Surrogate-model predictions

{"compound": "zinc-blende GaP", "system": "Se replacing a P atom beside Hf replacing a Ga atom", "method": "surrogate HSE06", "remark": "shallow levels aren't counted", "ε(+2/0) measured down from the conduction band edge [eV]": 0.23}
{"compound": "4H-SiC", "system": "Al on Si's site next to F on C's site", "method": "ML-HSE06", "remark": "shallow levels aren't counted", "charge transition level (+2/0) below the conduction band minimum [eV]": 1.58}
{"compound": "zircon (ZrSiO4)", "system": "Cl replacing an O atom paired with Li at a Zr site", "method": "estimated HSE06", "remark": "shallow levels aren't counted", "distance of the 0/-2 level below the conduction band [eV]": 4.94}
{"compound": "zinc-blende GaAs", "system": "N_As-C_i pair", "method": "estimated HSE06", "remark": "shallow levels aren't counted", "+2/+1 level below the conduction band minimum [eV]": 1.26}